Neural-network predictions for real and hypothetical materials (not simulated directly).

compound  space group  functional  C44 [GPa]
Al2 B1 Zr3  P-6m2, no. 187  ML-r2SCAN meta-GGA  80